# Values estimated by a neural network for known or invented materials (not simulated directly)

Calculations on the β-Ga2O3/β-AlGaO3 interface, strained to β-Al1.25Ga0.75O3 (010) with an ML model of a dielectric-dependent hybrid+SOC (remark: this method failed a lab check) yield a valence band offset ΔEv (positive if lower in β-AlGaO3) of 0.02 eV.

With an ML model of a dielectric-dependent hybrid+SOC, we obtain for the β-AlGaO3/β-Al0.75In0.5Ga0.75O3 interface, strained to β-Al1.5In0.5O3 (001) (remark: this method failed a lab check) a valence band offset ΔEv (positive if lower in β-Al0.75In0.5Ga0.75O3) of -0.24 eV.

With an ML model of a dielectric-dependent hybrid+SOC, we obtain for the β-AlGaO3/β-Ga2O3 interface, strained to β-Al0.75In0.5Ga0.75O3 (001) (remark: this method failed a lab check) a valence band offset ΔEv (positive if lower in β-Ga2O3) of -0.09 eV.

Calculations on the SrHfO3/BaxSr1−xZrO3 (x = 0.5) interface, strained to SrTiO3 (001) with an ML model of a dielectric-dependent hybrid+SOC (remark: this method failed a lab check) yield a valence band offset ΔEv (positive if lower in Ba0.5Sr0.5ZrO3) of -0.01 eV.

With an ML model of a dielectric-dependent hybrid+SOC, we obtain for the BaxPb1−xHfO3 (x = 0.5)/BaxPb1−xSnO3 (x = 0.5) interface, strained to SrHfO3 (001) (remark: this method failed a lab check) a valence band offset ΔEv (positive if lower in Ba0.5Pb0.5SnO3) of 0.59 eV.

Calculations on AgNbO3/LaAl0.75Sc0.25O3 on LaGaO3(001) with an ML model of a dielectric-dependent hybrid+SOC (remark: this method failed a lab check) yield a valence band offset ΔEv (positive if lower in LaAl0.75Sc0.25O3) of 0.94 eV.

With an ML model of a dielectric-dependent hybrid+SOC, we obtain for the CaTiO3/AgSbO3 interface, strained to AgNbO3 (001) (remark: this method failed a lab check) a valence band offset ΔEv (positive if lower in AgSbO3) of -0.54 eV.

With an ML model of a dielectric-dependent hybrid+SOC, we obtain for the Sr0.5Pb0.5Zr0.75Hf0.25O3/SrGeO3 interface, strained to SrTiO3 (001) (remark: this method failed a lab check) a valence band offset ΔEv (positive if lower in SrGeO3) of 0.89 eV.

With an ML model of a dielectric-dependent hybrid+SOC, we obtain for PbHf0.75Ti0.25O3/PbHf0.5Ti0.5O3 on KTaO3(001) (remark: this method failed a lab check) a valence band offset ΔEv (positive if lower in PbHf0.5Ti0.5O3) of -0.03 eV.

Calculations on the PbSnO3/CaxPb1−xZrO3 (x = 0.5) interface, strained to BaZr0.75Sn0.25O3 (001) with an ML model of a dielectric-dependent hybrid+SOC (remark: this method failed a lab check) yield a valence band offset ΔEv (positive if lower in Ca0.5Pb0.5ZrO3) of -0.35 eV.

With an ML model of a dielectric-dependent hybrid+SOC, we obtain for the NaTaO3/CaxPb1−xHfO3 (x = 0.5) interface, strained to SrSnO3 (001) (remark: this method failed a lab check) a valence band offset ΔEv (positive if lower in Ca0.5Pb0.5HfO3) of -1.03 eV.

With an ML model of a dielectric-dependent hybrid+SOC, we obtain for the β-(AlxGa1−x)2O3 (x = 0.25)/β-(AlxGa1−x)2O3 (x = 0.625) interface, strained to β-Al1.25In0.25Ga0.5O3 (001) (remark: this method failed a lab check) a valence band offset ΔEv (positive if lower in β-Al1.25Ga0.75O3) of 0.21 eV.

Calculations on the La0.5Bi0.5Lu0.5Y0.5O3/BaSnS3 interface, strained to SrTi0.25Ge0.75O3 (001) with an ML model of a dielectric-dependent hybrid+SOC (remark: this method failed a lab check) yield a valence band offset ΔEv (positive if lower in BaSnS3) of 1.47 eV.

With an ML model of a dielectric-dependent hybrid+SOC, we obtain for the SrZrO3/Ba0.5Sr0.5Sn0.75Ge0.25O3 interface, strained to SrTiO3 (001) (remark: this method failed a lab check) a valence band offset ΔEv (positive if lower in Ba0.5Sr0.5Sn0.75Ge0.25O3) of 0.06 eV.

With an ML model of a dielectric-dependent hybrid+SOC, we obtain for the KNbO3/KTaxNb1−xO3 (x = 0.25) interface, strained to GdScO3 (001) (remark: this method failed a lab check) a valence band offset ΔEv (positive if lower in KTa0.25Nb0.75O3) of 0.06 eV.

Calculations on NaNb0.5Sb0.5O3/LaAl0.5Sc0.5O3 on K0.5Ag0.5TaO3(001) with an ML model of a dielectric-dependent hybrid+SOC (remark: this method failed a lab check) yield a valence band offset ΔEv (positive if lower in LaAl0.5Sc0.5O3) of -0.28 eV.

Calculations on the KxNa1−xNbO3 (x = 0.5)/LaxY1−xScO3 (x = 0.5) interface, strained to PbHf0.5Ge0.5O3 (001) with an ML model of a dielectric-dependent hybrid+SOC (remark: this method failed a lab check) yield a valence band offset ΔEv (positive if lower in La0.5Y0.5ScO3) of 0.21 eV.

Calculations on the SrxCa1−xTiO3 (x = 0.5)/Sr0.5Pb0.5Hf0.5Ti0.5O3 interface, strained to KTaO3 (001) with an ML model of a dielectric-dependent hybrid+SOC (remark: this method failed a lab check) yield a valence band offset ΔEv (positive if lower in Sr0.5Pb0.5Hf0.5Ti0.5O3) of -0.78 eV.

Calculations on the LaAlxY1−xO3 (x = 0.75)/AgTaO3 interface, strained to SrTiO3 (001) with an ML model of a dielectric-dependent hybrid+SOC (remark: this method failed a lab check) yield a valence band offset ΔEv (positive if lower in AgTaO3) of -0.68 eV.

Calculations on the KTaxNb1−xO3 (x = 0.25)/AgNbO3 interface, strained to SrTiO3 (001) with an ML model of a dielectric-dependent hybrid+SOC (remark: this method failed a lab check) yield a valence band offset ΔEv (positive if lower in AgNbO3) of -0.92 eV.

With an ML model of a dielectric-dependent hybrid+SOC, we obtain for the SrZrO3/Ca0.5Pb0.5Zr0.5Hf0.5O3 interface, strained to SrZrO3 (001) (remark: this method failed a lab check) a valence band offset ΔEv (positive if lower in Ca0.5Pb0.5Zr0.5Hf0.5O3) of -1.43 eV.

Calculations on the NaTaxSb1−xO3 (x = 0.25)/SrSnxTi1−xO3 (x = 0.5) interface, strained to Ba0.5Ca0.5TiO3 (001) with an ML model of a dielectric-dependent hybrid+SOC (remark: this method failed a lab check) yield a valence band offset ΔEv (positive if lower in SrSn0.5Ti0.5O3) of -0.41 eV.

Calculations on the β-(AlxGa1−x)2O3 (x = 0.125)/β-Al0.75In0.5Ga0.75O3 interface, strained to β-Al1.25Ga0.75O3 (−201) with an ML model of a dielectric-dependent hybrid+SOC (remark: this method failed a lab check) yield a valence band offset ΔEv (positive if lower in β-Al0.75In0.5Ga0.75O3) of -0.39 eV.

Calculations on the SrTiO3/La0.5Bi0.5Al0.25Sc0.75O3 interface, strained to SrTiO3 (001) with an ML model of a dielectric-dependent hybrid+SOC (remark: this method failed a lab check) yield a valence band offset ΔEv (positive if lower in La0.5Bi0.5Al0.25Sc0.75O3) of -0.61 eV.

With an ML model of a dielectric-dependent hybrid+SOC, we obtain for La0.5Y0.5Al0.5Sc0.5O3/BaHf0.5Sn0.5O3 on AgTaO3(001) (remark: this method failed a lab check) a valence band offset ΔEv (positive if lower in BaHf0.5Sn0.5O3) of 0.47 eV.

Calculations on Ca0.5Pb0.5Zr0.5Hf0.5O3/SrHfO3 on PrScO3(001) with an ML model of a dielectric-dependent hybrid+SOC (remark: this method failed a lab check) yield a valence band offset ΔEv (positive if lower in SrHfO3) of 1.53 eV.

With an ML model of a dielectric-dependent hybrid+SOC, we obtain for the NaSbO3/K0.5Ag0.5Ta0.25Sb0.75O3 interface, strained to GdScO3 (001) (remark: this method failed a lab check) a valence band offset ΔEv (positive if lower in K0.5Ag0.5Ta0.25Sb0.75O3) of -0.73 eV.

Calculations on the BaSnO3/BiScO3 interface, strained to BaSnO3 (001) with an ML model of a dielectric-dependent hybrid+SOC (remark: this method failed a lab check) yield a valence band offset ΔEv (positive if lower in BiScO3) of -1.12 eV.

Calculations on the BaxSr1−xTiO3 (x = 0.5)/SrxPb1−xZrO3 (x = 0.5) interface, strained to GdGaO3 (001) with an ML model of a dielectric-dependent hybrid+SOC (remark: this method failed a lab check) yield a valence band offset ΔEv (positive if lower in Sr0.5Pb0.5ZrO3) of -0.78 eV.

With an ML model of a dielectric-dependent hybrid+SOC, we obtain for the β-YLuO3/β-Ga2O3 interface, strained to β-Ga2O3 (001) (remark: this method failed a lab check) a valence band offset ΔEv (positive if lower in β-Ga2O3) of 0.58 eV.

With an ML model of a dielectric-dependent hybrid+SOC, we obtain for the β-Al1.25In0.25Ga0.5O3/β-AlInxGa1−xO3 (x = 0.25) interface, strained to β-Al1.25Ga0.75O3 (001) (remark: this method failed a lab check) a valence band offset ΔEv (positive if lower in β-AlIn0.25Ga0.75O3) of -0.08 eV.

Calculations on the PbZrO3/KNbO3 interface, strained to SrHf0.75Sn0.25O3 (001) with an ML model of a dielectric-dependent hybrid+SOC (remark: this method failed a lab check) yield a valence band offset ΔEv (positive if lower in KNbO3) of 0.58 eV.